Machine-learning estimates, not calculations

crystal	symmetry	system	method	result
zinc-blende GaAs	F-43m	N on As's site next to interstitial F	surrogate HSE06	binding energy Eb (> 0 is attractive) for N_{As}^× + F_{i}^• → (N_{As}–F_{i})^• 0.53 eV
β-Ga2O3	C2/m	interstitial Li next to interstitial O	ML-predicted HSE06	binding energy Eb (> 0 is attractive) for EF at midgap 0.31 eV
monoclinic HfO2	P21/c	Li replacing Hf complexed with the O self-interstitial	estimated HSE06	binding energy Eb (> 0 is attractive) for EF at midgap 0.08 eV
ordered Hf0.5Zr0.5O2	Pc	B replacing Zr complexed with Cd replacing Hf, an ordered alloy	estimated HSE06	binding energy Eb (> 0 is attractive) for EF at midgap 0.19 eV
alpha-quartz GeO2	-	Al replacing Ge complexed with Si replacing O	ML-estimated HSE06	binding energy Eb (> 0 is attractive) for EF at midgap 1.87 eV
zircon-type HfSiO4	-	Ti replacing Hf complexed with Zn replacing Si	surrogate HSE06	binding energy Eb (> 0 is attractive) for Ti_{Hf}^× + Zn_{Si}^• → (Ti_{Hf}–Zn_{Si})^• 0.46 eV
tetragonal ZrO2	-	vacancy-assisted diffusion of substitutional Ge on Zr sites, net charge -4	surrogate HSE06	migration barrier 2.93 eV
zincite (ZnO)	-	P replacing O complexed with an O vacancy	ML-HSE06	binding energy Eb (> 0 is attractive) for P_{O}^• + V_{O}^•• → (P_{O}–V_{O})^••• -0.38 eV